Estimates, from a fitted model

Columns: ML-estimated C12 [GPa]; ML-estimated bulk modulus [gigapascals]; ML-estimated volume per atom [Å³ per atom]
Fe2.925Ca0.0243Sr0.0567Mg0.069Al1.9Si3O12: 111, 178, 9.61
AlAsSe4: 2.39, 19.0, 27.1
Eu3Hg2: 19.8, 27.3, 33.4
Pd3Gd2(SiO4)3: 94, 106, 12.65
Rb0.96Na0.04W5.67: 121, 163, 18.79
CdSiGe9As14: 35.7, 53, 23.2
MgTe0.06Se0.94: 38.9, 57, 22.7
ordered Al0.25Ga0.75: 35.3, 62, 18.62
Ba0.82Mo0.18: 6.5, 10.2, 52.3
GdCoIn: 44.7, 74, 20.7
Au2SeO2: 43.4, 54, 16.56
Re5Si3: 220, 283, 13.66
CsSrSb2F9: 15.1, 22.9, 17.83
GdO2: 127, 160, 13.23
vanadium digermanide: 49.6, 135, 14.89
Rb3CaFe2F11: 28.0, 40.4, 16.10